These calculated values have been blurred a little, so none is exact.

For vacancy-mediated manganese diffusion on the nickel sublattice in fcc Ni, the approximate DFT (r2SCAN) binding energy between a solute atom and a vacancy (positive if favourable) is about 0.02 eV.
Checked the approximate DFT (r2SCAN) binding energy between a solute atom and a vacancy (positive if favourable) for vacancy-mediated titanium diffusion on the copper sublattice in fcc Cu and got 0.08 eV.
The approximate DFT (r2SCAN) data give the binding energy between a solute atom and a vacancy (positive if favourable) for vacancy-mediated silicon diffusion on the iridium sublattice in fcc Ir as about 0.1 eV.
The short answer is that the approximate DFT (r2SCAN) binding energy between a solute atom and a vacancy (positive if favourable) for Pt migration by the vacancy mechanism in Nb (Im-3m, bcc, on Nb's site, paired with a vacancy of Nb) is 0.27 eV.
For vacancy-mediated niobium diffusion on the iridium sublattice in fcc Ir, the binding energy between a solute atom and a vacancy (positive if favourable) expected from approximate DFT (r2SCAN) is about -0.15 eV.
We report the approximate DFT (r2SCAN) binding energy between a solute atom and a vacancy (positive if favourable) for vacancy-mediated gallium diffusion on the niobium sublattice in bcc Nb as about 0.4 eV.
Applied to vacancy-mediated rhenium diffusion on the titanium sublattice in hcp Ti, approximate DFT (r2SCAN) gives the binding energy between a solute atom and a vacancy (positive if favourable) as about 0.24 eV.
Method: approximate DFT (r2SCAN); property: binding energy between a solute atom and a vacancy (positive if favourable); structure: W migration by the vacancy mechanism in Ni (Fm-3m, fcc, on Ni's site, paired with a vacancy of Ni); value: about 0.08 eV.
For a system consisting of Ga migration by the vacancy mechanism in Mo (Im-3m, bcc, on Mo's site, paired with a vacancy of Mo), the approximate DFT (r2SCAN) binding energy between a solute atom and a vacancy (positive if favourable) is 0.2 eV.
Turning to vacancy-mediated titanium diffusion on the nickel sublattice in fcc Ni, the approximate DFT (r2SCAN) binding energy between a solute atom and a vacancy (positive if favourable) amounts to 0.19 eV.
In this work, the binding energy between a solute atom and a vacancy (positive if favourable) for Re migration by the vacancy mechanism in Ru (P63/mmc, hcp, on Ru's site, paired with a vacancy of Ru) at the approximate DFT (r2SCAN) level is about 0.10 eV.
At the approximate DFT (r2SCAN) level, the binding energy between a solute atom and a vacancy (positive if favourable) for vacancy-mediated zinc diffusion on the aluminum sublattice in fcc Al is about 0.1 eV.
Within the approximate DFT (r2SCAN) approximation, the binding energy between a solute atom and a vacancy (positive if favourable) for Pd migration by the vacancy mechanism in Ru (P63/mmc, hcp, on Ru's site, paired with a vacancy of Ru) takes the value 0.33 eV.
